Predictions of a model fitted to DFT for possibly hypothetical materials.

P42/nmc HfO2(001) on I-42d CuGaS2(101) | ML-r2SCAN+rVV10 with HSE06 band edges | valence offset (film less substrate) -3.39 eV
Cl4Sr (No. 2) | ML-DFT-r2SCAN | hole mass 2.88 m_e
Ge0.3As0.21S0.49 glass | an ML model of a learned potential | density 3.33 g/cm³
Ba7CeTh3Pt7O29 (Cmcm) | ML-DFT-r2SCAN | energy of formation -2.37 eV per atom
C3STa2 (No. 71) | ML-DFT-r2SCAN | energy of formation -0.34 eV per atom
Hf3O8Zr (No. 1), substitutional phosphorus impurity at the oxygen site, optimal growth conditions for forming the defect | ML-r2SCAN with HSE06 band edges (remark: further charges may be stable) | formation energy with Fermi level in mid gap 3.69 eV
rhombohedral Fe2O3(0001) on an orthorhombic Mg2SiO4(100) substrate | ML-r2SCAN+rVV10 with HSE06 band edges | valence offset (film less substrate) 1.35 eV
CrFeO4P (No. 74) | ML-r2SCAN+U | shear modulus 81 GPa
HfC in contact with Si(110) | ML-r2SCAN with HSE06 band edges (remark: this method failed a lab check) | electron barrier 0.42 eV
cubic CdSe(110) on a cubic La2O3(110) substrate | ML-r2SCAN+rVV10 with HSE06 band edges | valence offset (film less substrate) 0.97 eV
As7Si2Zn12 (No. 12), (20-1) surface plane | ML-DFT-PBEsol | work function 4.69 eV
AuGaO4Zr (No. 13) | ML-DFT-HSE06 | estimated band gap 2.02 eV
Nb6Se2S6O (P-3m1) | ML-r2SCAN+rVV10 | energy of formation -1.36 eV per atom
CrWZr (No. 74) | ML-revTPSS | estimated band gap 0.00 eV
amorphous Ti51Y49 oxide | ML-DFT-r2SCAN (remark: a learned potential made the glass) | static dielectric constant 23.4
CrNbO6Sn (No. 102) | ML-DFT-r2SCAN | shear modulus 104 GPa